Estimates, from a fitted model

Columns: ML-estimated energy of formation [eV/atom]; ML-estimated volume per atom [Å³]; ML-estimated highest Raman-active frequency [cm⁻¹]; ML-estimated temperature of fusion [kelvins]; ML-estimated total thermal conductivity [W/(cm K)]
H<sub>5</sub>Ta: 0.09 7.3 2135 499 0.187
K<sub>2</sub>O<sub>13</sub>Sb<sub>8</sub>: -1.59 18.1 719 958 0.0178
BiF<sub>7</sub>FeNa: -2.56 14.0 600 876 0.0142
Li<sub>2</sub>S<sub>2</sub>: -1.14 17.0 518 924 0.0245
Br<sub>3</sub>RbZn: -1.55 33 232 646 0.0053
TbBrO (P4/nmm): -3.27 20 495 1635 0.0308
In<sub>3</sub>K: -0.23 31 163 693 0.0481
Nb2Si: -0.61 16.3 423 2718 0.275